{"compound": "Sc-Rh-Zn compound ScRhZn4", "space_group": "F-43m", "system": "temperature: 300", "method": "ML-DFT-r2SCAN", "mean κ_lat at 300 K with no phonon–isotope scattering (r2SCAN phonon BTE) [W/mK]": 5.5}